# Output of a DFT surrogate for possibly hypothetical materials

With ML-r2SCAN and r2SCAN+rVV10, we obtain for NaZr2CuSe12 (space group P-1) a refractive index of 3.0.